Properties predicted by machine learning for materials that may not exist (not calculations)

With ML-HSE06+SOC, we obtain for Ge/Ge0.15625Si0.84375 on Si0.75Ge0.25(001) (remark: this method failed a lab check) a valence band offset ΔE_v (positive if lower in Si0.84375Ge0.15625) of 0.8 eV.

Calculations on Ga0.625Al0.375As/GaSb0.1875As0.8125 on GaAs(001) with ML-HSE06+SOC (remark: this method failed a lab check) yield a valence band offset ΔE_v (positive if lower in GaAs0.8125Sb0.1875) of -0.5 eV.

Calculations on Al0.625In0.375Sb/Al0.3125In0.6875As on GaAs(001) with ML-HSE06+SOC (remark: this method failed a lab check) yield a valence band offset ΔE_v (positive if lower in In0.6875Al0.3125As) of 1.0 eV.

With ML-HSE06+SOC, we obtain for ZnSe0.5Te0.5/In0.9375Ga0.0625P on InP(001) (remark: this method failed a lab check) a valence band offset ΔE_v (positive if lower in In0.9375Ga0.0625P) of 0.1 eV.

With ML-HSE06+SOC, we obtain for In0.375Al0.25Ga0.375As/AlAs on InP(001) (remark: this method failed a lab check) a valence band offset ΔE_v (positive if lower in AlAs) of 0.3 eV.

Calculations on In0.9375Ga0.0625As0.75P0.25/In0.6875Al0.3125As0.875Sb0.125 on InAs(110) with ML-HSE06+SOC (remark: this method failed a lab check) yield a valence band offset ΔE_v (positive if lower in In0.6875Al0.3125As0.875Sb0.125) of -0.1 eV.

Calculations on GaSb0.8125As0.1875/AlSb on AlAs0.75Sb0.25(001) with ML-HSE06+SOC (remark: this method failed a lab check) yield a valence band offset ΔE_v (positive if lower in AlSb) of 0.3 eV.

Calculations on AlAs0.375P0.375Sb0.25/In0.25Ga0.75As0.5Sb0.5 on InP(001) with ML-HSE06+SOC (remark: this method failed a lab check) yield a valence band offset ΔE_v (positive if lower in In0.25Ga0.75As0.5Sb0.5) of -0.7 eV.

Calculations on GaSb0.3125As0.6875/AlAs on AlAs0.5Sb0.5(110) with ML-HSE06+SOC (remark: this method failed a lab check) yield a valence band offset ΔE_v (positive if lower in AlAs) of 0.8 eV.

With ML-HSE06+SOC, we obtain for GaP/In0.375Al0.5625Ga0.0625As on Ge(110) (remark: this method failed a lab check) a valence band offset ΔE_v (positive if lower in In0.375Al0.5625Ga0.0625As) of -0.2 eV.

Calculations on Si0.75Ge0.25/Si0.875Ge0.125 on Si0.5Ge0.5(001) with ML-HSE06+SOC (remark: this method failed a lab check) yield a valence band offset ΔE_v (positive if lower in Si0.875Ge0.125) of 0.1 eV.

Calculations on Ga0.125In0.875As/Ga0.1875In0.8125P on InP(001) with ML-HSE06+SOC (remark: this method failed a lab check) yield a valence band offset ΔE_v (positive if lower in In0.8125Ga0.1875P) of 0.5 eV.

With ML-HSE06+SOC, we obtain for Ga0.3125In0.6875As/In0.0625Al0.5Ga0.4375As0.6875Sb0.3125 on InP(001) (remark: this method failed a lab check) a valence band offset ΔE_v (positive if lower in In0.0625Al0.5Ga0.4375As0.6875Sb0.3125) of 0.0 eV.

Calculations on CdS/In0.6875Al0.3125As0.125P0.875 on InAs(110) with ML-HSE06+SOC (remark: this method failed a lab check) yield a valence band offset ΔE_v (positive if lower in In0.6875Al0.3125As0.125P0.875) of -0.9 eV.

Calculations on In0.5Al0.375Ga0.125P/In0.5Al0.5As0.1875P0.8125 on Al0.1875Ga0.8125P(001) with ML-HSE06+SOC (remark: this method failed a lab check) yield a valence band offset ΔE_v (positive if lower in In0.5Al0.5As0.1875P0.8125) of -0.1 eV.

Calculations on GaP/AlN on GaN(0001) with ML-HSE06+SOC (remark: this method failed a lab check) yield a valence band offset ΔE_v (positive if lower in AlN) of 1.3 eV.

Calculations on Al0.875In0.125As/In0.5Al0.1875Ga0.3125P on InP(001) with ML-HSE06+SOC (remark: this method failed a lab check) yield a valence band offset ΔE_v (positive if lower in In0.5Al0.1875Ga0.3125P) of 0.0 eV.

With ML-HSE06+SOC, we obtain for GaSb/Ge0.34375Si0.65625 on InAs(001) (remark: this method failed a lab check) a valence band offset ΔE_v (positive if lower in Si0.65625Ge0.34375) of 0.1 eV.

Calculations on AlSb0.6875As0.3125/AlAs on GaAs0.3125Sb0.6875(110) with ML-HSE06+SOC (remark: this method failed a lab check) yield a valence band offset ΔE_v (positive if lower in AlAs) of 0.5 eV.

Calculations on AlP0.0625As0.9375/AlAs on AlP(001) with ML-HSE06+SOC (remark: this method failed a lab check) yield a valence band offset ΔE_v (positive if lower in AlAs) of 0.0 eV.

Calculations on Ga0.6875In0.3125As/GaP on GaAs(001) with ML-HSE06+SOC (remark: this method failed a lab check) yield a valence band offset ΔE_v (positive if lower in GaP) of 0.4 eV.

Calculations on Ga0.8125Al0.1875P/AlSb0.375As0.625 on InP(001) with ML-HSE06+SOC (remark: this method failed a lab check) yield a valence band offset ΔE_v (positive if lower in AlAs0.625Sb0.375) of -0.1 eV.

Calculations on In0.1875Al0.8125As0.4375P0.5625/AlSb0.375P0.625 on Al0.5Ga0.5P(001) with ML-HSE06+SOC (remark: this method failed a lab check) yield a valence band offset ΔE_v (positive if lower in AlP0.625Sb0.375) of -0.8 eV.

With ML-HSE06+SOC, we obtain for AlP0.5As0.5/In0.25Al0.75As0.5Sb0.5 on GaAs(001) (remark: this method failed a lab check) a valence band offset ΔE_v (positive if lower in In0.25Al0.75As0.5Sb0.5) of -1.2 eV.